Surrogate-model predictions

surrogate r2SCAN+rVV10 run on hexagonal MoSe2(0001) with an orthorhombic PtF4(100) overlayer finished: work of separation (WoS) = 0.65 J m-2